Surrogate-model predictions

When a Nb4N5 (001)/SrTe (100) junction is calculated with ML-estimated r²SCAN+rVV10 (remark: this method failed a lab check: work of separation), the work per unit area to separate the interface into two free surfaces is 1 J/m².
We ran ML-estimated r²SCAN+rVV10 on a FeS2 (100)/ZnGeP2 (100) junction and found that its work per unit area to separate the interface into two free surfaces is 1.2 J/m².
We ran ML-estimated r²SCAN+rVV10 on a Li3N (10-10)/RbAgO (110) junction and found that its work per unit area to separate the interface into two free surfaces is 0.6 J/m².
When a HfSiO4 (100)/NaBr (110) junction is calculated with ML-estimated r²SCAN+rVV10, the work per unit area to separate the interface into two free surfaces is 0.9 J/m².
We ran ML-estimated r²SCAN+rVV10 on a PdCu3 (100)/TaP (001) junction and found that its work per unit area to separate the interface into two free surfaces is 4.3 J/m².
When Ga (010) on a BaO-terminated BaTiO3 (001) substrate is calculated with ML-estimated r²SCAN+rVV10 (remark: this method failed a lab check: a work of adhesion's change between two substrates), the reversible work per unit area to separate the interface into two free surfaces is 0.6 J/m².
When R-3m Sb(0001) on Ibam SiSe2(100) is calculated with ML-estimated r²SCAN+rVV10 (remark: this method failed a lab check: work of separation), the work per unit area to separate the interface into two free surfaces is 0.2 J/m².
We ran ML-estimated r²SCAN+rVV10 on a Ti6O (0001)/NbO (100) junction and found that its work per unit area to separate the interface into two free surfaces is 4.2 J/m².
We ran ML-estimated r²SCAN+rVV10 on Imm2 Cu2GeTe3(101) on P63mc PbI2(0001) [4H polytype] (remark: this method failed a lab check: work of separation) and found that its work per unit area to separate the interface into two free surfaces is 0.2 J/m².
We ran ML-estimated r²SCAN+rVV10 on P63/mmc V2GaC(0001) on F-43m NiMnSb(100) and found that its work per unit area to separate the interface into two free surfaces is 4 J/m².
We ran ML-estimated r²SCAN+rVV10 on a Nb5B6 (010)/MgSe2 (100) junction (remark: this method failed a lab check: work of separation) and found that its work per unit area to separate the interface into two free surfaces is 2.9 J/m².
We ran ML-estimated r²SCAN+rVV10 on a Mo (110)/Ba2BiSbO6 (0001) junction (remark: this method failed a lab check: work of separation) and found that its work per unit area to separate the interface into two free surfaces is 1.4 J/m².